We used a machine-learned model to estimate what the named method would give for every value below; these are not calculations or measurements. Some random noise has been added.

With the ML-HSE06 functional, the pair stabilization energy (energy saved by combining two neutral defects into a neutral complex) for the nearest-neighbour configuration of one Nb atom in an interstitial position and S occupying one O site in wurtzite BeO works out to 0.7 eV.
The ML-HSE06 prediction for the pair binding energy of the 1NN complex of an extra Au atom between lattice sites with the S_O substitutional defect in rock-salt MgO (remark: all defects neutral) is 0.7 eV.
This section concerns an extra Ni atom between lattice sites and an interstitial Pd atom on neighbouring sites in fluorite CaF2 (remark: all defects neutral), whose pair binding energy in ML-HSE06 is about 1.0 eV.
This section concerns one Fe atom adsorbed on the sheet and substitutional Ca on the Mo site side by side in monolayer MoSe2 (remark: all defects neutral), whose pair binding energy in ML-HSE06 is 1.8 eV.
For the binding energy (separated minus paired, all defects neutral) for a defect pair in α-Al2O3 with an interstitial Hf atom next to one Na atom in an interstitial position, the ML-HSE06 value is -0.10 eV.
Question: For Co occupying one Zr site immediately neighbouring Bi substituting for O in monoclinic ZrO2, what is the binding energy (cost of moving the two defects far apart, all species neutral) in ML-HSE06? Answer: 4.66 eV.
For a system consisting of quartz-type GeO2 with an interstitial Ag atom sitting right next to one Hf atom in an interstitial position (remark: all defects neutral), the ML-HSE06 pairwise binding energy is -0.4 eV.
For the product of one O atom in an interstitial position falling into a vacant Zr site in zircon, ZrSiO4, the ML-HSE06 pair stabilization energy (energy saved by combining two neutral defects into a neutral complex) is 3.9 eV.
For the binding energy (separated minus paired, all defects neutral) for C on the O sublattice immediately neighbouring interstitial N in MgO (Fm-3m), the ML-HSE06 value is 3.73 eV.
Within ML-HSE06, the neutral-state binding energy for Ge substituting for Y and the Y vacancy on neighbouring sites in bixbyite Y2O3 comes to 4.40 eV.
